A fitted model's guesses for possibly hypothetical materials

Calculations on the cubic LaRu2(100)/rhombohedral BaGeF6(10-10) contact with ML-r²SCAN+rVV10 with HSE06 band edges (remark: this method failed a lab check) yield a Schottky barrier height for electrons of 1.1 eV.
Calculations on In2MnSe3Te (P1, no. 1) with ML-r²SCAN+rVV10 yield a hole effective mass of 1.1 mₑ.
Calculations on Cl on O's site in MgMoO4 (P2/c) with ML-r²SCAN with HSE06 band edges (remark: further charges may be stable) yield a transition level ε(0/1+) measured from the VBM of 3.1 eV.
Calculations on a (112) slab of BaSr3Zn4 (P4/mmm, no. 123) with ML-r2SCAN meta-GGA yield an electron work function of 2.7 eV.